# Properties predicted by machine learning for possibly hypothetical materials (not simulated directly)

When Ca/Sb site exchange in calcium metaantimonate (P4_2/mnm) (charge: 0) is calculated with ML-r²SCAN+U, the defect formation energy E_form of a closely spaced antisite pair is 3.86 eV.